# Approximate values from a learned model for real and hypothetical materials (not first-principles results)

## orthorhombic CsPdH₃ [Cmmm, #65], (111) surface
ML-r²SCAN+rVV10 results
ionization energy: 4.01 eV

## cubic LiMgPd₂ [Fm3̄m, #225]
ML-DFT-r2SCAN results
predicted band gap: 0.00 eV

## amorphous SiO2/HfO2 with an oxide layer of 75% La and 25% Sr
ML-DFT-r2SCAN results
remark: a learned potential made the glass; this method failed a lab check; the HfO2 is largely crystalline
Vt shift: -0.815 V

## Pnnm NiSb2(010) on Fm-3m BaO(100)
ML-r²SCAN+rVV10 results
remark: this method failed a lab check
interface separation energy: 0.50 J m⁻²

## cubic Co₃In [Pm3̄m, #221], (111) surface
ML-RPBE results
RPBE-calculated sulfur adsorption energy ΔE_S*: -1.62 eV

## monoclinic Sr₃GaN₃ [P2₁, #4]
ML-DFT-r2SCAN results
average linear thermal expansion coefficient at 300 K: 11.1 ppm/K

## CsNaCa2Cl6 [R3]
ML-r²SCAN+rVV10 results
effective mass (holes): 8.9 m0

## orthorhombic In₃Ag₃SnTe₂S₁₂ [Imma, #74], for T = 300 K
ML-DFT-r2SCAN results
phonon thermal conductivity of the isotopically pure crystal: 0.94 W/m-K

## BL Cl₂Te₂S
ML-r²SCAN+rVV10 results
remark: this method failed a lab check
separation work: 0.266 J m⁻²

## cubic Cs₂NaYH₆ [Fm3̄m, #225]
ML-DFT-r2SCAN results
enthalpy of formation: -0.39 eV per atom

## orthorhombic CaPdGe₂ [Cmcm, #63]
ML-DFT-r2SCAN results
bulk resistivity at room temperature: 25.2 μΩ cm

## tetragonal HoRh₂Sn [I4/mmm, #139], (112) surface
an ML model of the study of adsorption in HSE06+D4 (starting from r²SCAN's structures) results
H adsorption energy (HSE06+D4): -0.78 eV

## tetragonal HfTiSnO₆ [P4₂nm, #102], temperature: 300
ML-DFT-r2SCAN results
average lattice thermal conductivity κL at 300 K without isotope scattering (Boltzmann transport equation, r2SCAN): 8.7 W/m-K

## tetragonal SrZnSiGe₃Ir₄ [P4̄m2, #115]
ML-DFT-r2SCAN results
plasma frequency: 4.22 eV

## junction between In₀.₃₁₂₅Ga₀.₆₈₇₅As₀.₉₃₇₅P₀.₀₆₂₅ and In₀.₄₃₇₅Ga₀.₅₆₂₅As on a (001) GaAs substrate
ML-HSE06+SOC results
remark: this method failed a lab check
conduction-band edge of In₀.₄₃₇₅Ga₀.₅₆₂₅As above that of In₀.₃₁₂₅Ga₀.₆₈₇₅As₀.₉₃₇₅P₀.₀₆₂₅: -0.09 eV

## monoclinic SrMnCdP₂ [P2₁/m, #11], (111̄) surface
ML-DFT-r2SCAN results
γ_surf: 0.61 J m⁻²

## triclinic Sc₄Hf₃O₁₂ [P1̄, #2], point defect Oᵢ, under the most favorable growth conditions for the defect
ML-r²SCAN with HSE06 band edges results
remark: further charges may be stable
defect formation energy at mid-gap: 0.48 eV

## Fe-Co-P glass (34 at.% Co and 16 at.% P, balance Fe)
ML-DFT-r2SCAN results
remark: a learned potential made the glass
material density: 7.62 g/cc

## BaYAgSe2S [Cmcm], at 300 K
ML-r²SCAN+rVV10 results
phonon thermal conductivity of the isotopically pure crystal: 2.31 W/m-K

## tetragonal Cu₅GaB₂ [I4/mcm, #140], (310) surface
ML-DFT-r2SCAN results
γ_surf: 1.36 J m⁻²

## Si₀.₉₀₆C₀.₀₉₄:H glass (47 at.% H, density 2.089 g/cm³)
ML-r²SCAN+rVV10 results
remark: a learned potential made the glass
Young's modulus of elasticity: 78 GPa

## tetragonal Na₆HfO₄(SO₄) [I4₁/amd, #141]
ML-GW (G0W0 from HSE06) results
predicted band gap: 6.51 eV

## amorphous Al70Te30 oxide
ML-r²SCAN+rVV10 results
remark: a learned potential made the glass
energy of formation ΔEf: -2.49 eV per atom

## amorphous In42Mg31Sn27 oxide
ML-DFT-r2SCAN results
remark: a learned potential made the glass
DC dielectric constant: 14.4